Machine-learning estimates, not calculations

Within ML-predicted r2SCAN+rVV10, P63/mmc Cr2AlC(0001) on Pnnm CaBr2(110) (remark: this method failed a lab check: work of separation) is found to have a work of separation (WoS) of 0.6 J/m2.

Within ML-predicted r2SCAN+rVV10, P21/m TaSe3(10-1) on Fm-3m Co2MnSn(111) is found to have a work of separation (WoS) of 1.8 J/m2.

Within ML-predicted r2SCAN+rVV10, Pm-3m CoAl(110) on Pnma La2TiO5(001) (remark: this method failed a lab check: work of separation) is found to have a work of separation (WoS) of 1.6 J/m2.

K(110) on YVO4(110) (zircon structure) was studied in ML-predicted r2SCAN+rVV10 (remark: this method failed a lab check: a work of adhesion's change between two substrates), where its interfacial cleavage energy equals 0.7 J/m2.

Within ML-predicted r2SCAN+rVV10, rhodium(110) (Fm3̄m) grown on aluminum arsenide (110) (F4̄3m) (remark: this method failed a lab check: work of separation) is found to have a work of separation (WoS) of 3.2 J/m2.

Within ML-predicted r2SCAN+rVV10, LiTl(100) (Pm3̄m) grown on Mo₃Te₄(011̄2) (R3̄) is found to have a work of separation (WoS) of 1.2 J/m2.

P63/mmc AlTi4N3(0001) on Pm-3m LaMg(100) was studied in ML-predicted r2SCAN+rVV10, where its work of separation (WoS) equals 2.4 J/m2.

Within ML-predicted r2SCAN+rVV10, the aluminum(111)/silica(101) (α-cristobalite structure) interface (remark: this method failed a lab check: a work of adhesion's change between two substrates) is found to have an interfacial cleavage energy of 0.3 J/m2.

Within ML-predicted r2SCAN+rVV10, Zr₅Te₄(110) (I4/m) grown on LaRh₂(100) (Fd3̄m) is found to have a work of separation (WoS) of 2.1 J/m2.

Within ML-predicted r2SCAN+rVV10, manganese dioxide (110) (P4₂/mnm) grown on CdZnTe₂(112) (P4̄m2) [zincblende (110)] is found to have a work of separation (WoS) of 1 J/m2.

Within ML-predicted r2SCAN+rVV10, P63/mmc AlTi4N3(0001) on Pnma GdAlO3(110) (remark: this method failed a lab check: work of separation) is found to have a work of separation (WoS) of 2.4 J/m2.

Y(0001) on RuO2(110) (rutile structure) was studied in ML-predicted r2SCAN+rVV10 (remark: this method has passed no lab check, and failed one on pairs that react), where its interfacial cleavage energy equals 5.6 J/m2.